Estimates, from a fitted model

# ML-estimated bulk modulus K [GPa]; ML-estimated highest optical phonon frequency [cm⁻¹]; ML-estimated formation enthalpy [eV atom⁻¹]
Al<sub>2</sub>GdLi<sub>3</sub>, 43.3 380 -0.26
Cu0.03Cd0.98Pt1.01Fe0.01Ge0.98O5, 139 780 -1.32
Ba<sub>0.92</sub>Ni<sub>4</sub>Sb<sub>4.46</sub>Sn<sub>7.54</sub>, 83 210 -0.33
Rh<sub>9</sub>Fe<sub>3</sub>O<sub>20</sub>, 219 680 -1.12
VTeS<sub>4</sub>, 25.3 470 -0.46
MoCl4, 17.3 450 -1.02
Er<sub>0.4</sub>Gd<sub>0.6</sub>Si<sub>1.67</sub>, 91 400 -0.71
Pr<sub>3</sub>Re<sub>0.92</sub>Ru<sub>0.08</sub>O<sub>8</sub>, 132 800 -3.08
B2Co3Si3O12, 135 1200 -2.48
Fe<sub>1.66</sub>Mn<sub>0.34</sub>SiS<sub>4</sub>, 65 560 -0.71
TiYbNaO<sub>4</sub>, 124 770 -3.28
AgH, 55 1100 0.19
MnCoOsRe, 281 260 -0.06
H2Pb12O25, 131 1100 -0.92
NbBrS<sub>5</sub>, 17.7 530 -0.64
MgRu<sub>2</sub>O<sub>6</sub>, 181 740 -1.48
V<sub>50</sub>O<sub>2</sub>, 171 340 -0.15
Sb2Se2.81S0.19 (Pnma), 29.5 250 -0.25
Nd4N2O0.03S2.97, 72 470 -2.14
BiInS<sub>3</sub>, 43.7 310 -0.52
Pt<sub>9</sub>Mn<sub>4</sub>K<sub>2</sub>O<sub>22</sub>, 176 670 -1.11
PrAgSe<sub>2</sub> (R3m), 55 170 -1.41
RhNi<sub>3</sub>O<sub>4</sub>, 189 590 -1.12
Cr2Te2S, 47.5 330 -0.54
Tm0.96Te0.8O0.2, 70 330 -1.84
Fe<sub>2</sub>LaO<sub>4</sub>, 128 690 -2.40
Pr0.5Ce0.5, 25.8 140 -0.07
W<sub>6</sub>NdS<sub>8</sub> (R-3), 106 430 -0.89
Er<sub>2</sub>Ir<sub>2</sub>S<sub>7</sub>, 109 390 -1.30
Cu<sub>3</sub>Cr<sub>2</sub>Si<sub>3</sub>O<sub>12</sub>, 149 960 -2.27
Fe<sub>2</sub>CaSb<sub>2</sub>, 56 250 -0.38
PSiS3, 18.5 670 -0.56